A fitted model's guesses for known or invented materials (not simulated directly).

Formula & Method & Remark & Refractive index (633 nm) \\
\hline
amorphous Ta-Al-Hf-O (cation ratio Ta:Al:Hf = 54:27:19) & ML-r²SCAN with HSE06's shift & a learned potential made the glass; this method failed a lab check & 2.001 \\